Machine-learning estimates for materials that may not exist (not simulated directly)

According to ML-DFT-r2SCAN, Ru13Fe3 (space group P2/c) has a spin polarization of the density of states at the Fermi level of -1 %.
According to ML-r²SCAN+rVV10 shifted to the HSE06 gap, Cs2CdMgAs2 (space group #187) has an ordinary-ray index of refraction at a wavelength of 589 nm of 3.17.
According to ML-r²SCAN shifted to the HSE06 gap, KTl(BH4)2 (space group #166) has a direct-transition absorption onset at α = 1 × 10⁴ cm⁻¹ of 5.69 eV.
According to ML-r²SCAN+rVV10, Rb5Nb5Br8Cl12O5 (space group #4) (300 K) has a C_v-weighted anharmonic phonon linewidth as % of frequency of 5.53.
According to ML-DFT-r2SCAN, Na3ScF6 (space group C2/m) has a ρ of 2.80 g/cm3.
At the ML-DFT-r2SCAN level, Li10Be5Ge5S8O12 (2 1 0) (space group #31) shows an estimated electronic band gap of the surface of 2.63 eV.
According to ML-DFT-r2SCAN, ordered Pd3In0.5Ga0.5 (space group #123) has a reflectance at 550 nm of 66.5 %.
At the ML-DFT-r2SCAN level, LiY2Lu3Ag4Se10 (space group #156) shows a Debye-averaged speed of sound of 1.90 km s⁻¹.
At the ML-r²SCAN, of the electrons alone, at long wavelengths level, magnesium hydroxychloride (space group #164) shows a double refraction of 0.034.
According to ML-r²SCAN+rVV10, NpOAt (space group #129) has an estimated direct gap E_g^dir of 1.25 eV.
According to ML-DFT-r2SCAN, YCa6Zn2 (space group P4/mmm) has a minimum unscreened plasma energy over polarizations of 2.69 eV.
At the ML-DFT-r2SCAN level, Y2MnBBi (space group #64) shows a reflectance at 650 nm of 43.4 %.
According to ML-DFT-r2SCAN, BaPdInGa (space group P6/mmm) has a R_min at the reflectivity dip of 30.4 %.
At the ML-r²SCAN+rVV10 level, BeGa3Sn2Ge2As5 (space group P21/m) shows an atomic volume of 23.2 Å3/atom.
At the ML-r²SCAN+rVV10 level, Na4ZnTe3P4 (11-21) (space group #150) shows an estimated electronic band gap of the surface of 1.05 eV.
At the ML-DFT-r2SCAN level, LaNi3Al2 (space group #191) shows a hydrostatic bulk modulus of 122 GPa.